ML estimates for real and hypothetical materials

With ML-HSE06 + SOC, we obtain for In0.25Al0.0625Ga0.6875Sb/AlAs on GaSb(001) (remark: this method failed a lab check) an electron barrier from the first layer into the second of -0.15 eV.
With ML-r2SCAN, we obtain for amorphous Si95V5 oxide (remark: a learned potential made the glass) an estimated gap with tail states of 4.28 eV.